Compound & Symmetry & Method & Vibrational free energy (50 K) [meV/atom] \\
\hline
Rh$_{10}$Mg$_5$Si$_{16}$ & #216 & ML-r2SCAN meta-GGA & 45.8 \\
CoAgTe$_2$ & #166 & ML-r2SCAN meta-GGA & 23.9 \\
NbMoAgO$_6$ & #163 & ML-r2SCAN meta-GGA & 63.5 \\
Cu$_6$SiF$_{12}$ & #148 & ML-r2SCAN meta-GGA & 47.7 \\
Sr3Ir2RhO10 & Ibca & ML-r2SCAN meta-GGA & 59.7 \\
TiOS & #198 & ML-r2SCAN meta-GGA & 59.6 \\
PaLi$_5$S$_5$ & #187 & ML-r2SCAN meta-GGA & 43.7 \\
CuCdS$_2$O$_8$ & #14 & ML-r2SCAN meta-GGA & 89.3 \\
BaAu2CrSeS3 & P1 & ML-r2SCAN+rVV10 & 29.0 \\
Ti$_2$Bi$_2$O$_5$Te$_2$ & #139 & ML-r2SCAN+rVV10 & 47.1 \\
KN$_3$ & #14 & ML-r2SCAN meta-GGA & 90.7 \\
Y3CuO5 & P21/m & ML-r2SCAN meta-GGA & 56.9 \\
NpPb$_2$Li$_3$Se$_6$ & #12 & ML-r2SCAN+rVV10 & 22.5 \\
CaSi$_4$O$_9$ & #4 & ML-r2SCAN meta-GGA & 98.6 \\
AgSrTeBr & #129 & ML-r2SCAN meta-GGA & 14.5 \\
Na$_4$Al$_3$Ge$_3$O$_{12}$LaCl$_4$ & #218 & ML-r2SCAN meta-GGA & 64.2 \\
OsRhPb$_2$O$_6$ & #12 & ML-r2SCAN meta-GGA & 55.7 \\
Zn$_2$Ta$_3$Ba$_2$AsO$_{10}$ & #62 & ML-r2SCAN meta-GGA & 56.2 \\
Y4AlSbS9 & Aea2 & ML-r2SCAN+rVV10 & 38.5 \\
BaSrF4 & R-3m & ML-r2SCAN meta-GGA & 36.1 \\
CuLaC$_2$ & #131 & ML-r2SCAN meta-GGA & 66.0 \\
MgSb2O6 & P-31m & ML-r2SCAN meta-GGA & 75.1 \\
Cu[B(OH)4]Br & P4/n & ML-r2SCAN meta-GGA & 166.1 \\
SnS & #19 & ML-r2SCAN+rVV10 & 26.6 \\
TcCs$_2$Br$_5$F & #107 & ML-r2SCAN+rVV10 & 20.3 \\
Bi$_2$W$_4$Ti$_3$Sb$_2$ & #121 & ML-r2SCAN meta-GGA & 30.1 \\
BiCsSe$_2$ & #127 & ML-r2SCAN+rVV10 & 13.8 \\
C$_8$N$_2$F$_4$ & #19 & ML-r2SCAN meta-GGA & 129.9 \\
WBaTeO$_5$F$_2$ & #14 & ML-r2SCAN meta-GGA & 59.9 \\
AlSr$_4$B$_3$S$_{10}$ & #2 & ML-r2SCAN meta-GGA & 51.1 \\
AuNaCsBrF$_8$ & #2 & ML-r2SCAN meta-GGA & 43.4 \\
Zr2TaAl & Fm-3m & ML-r2SCAN meta-GGA & 29.1 \\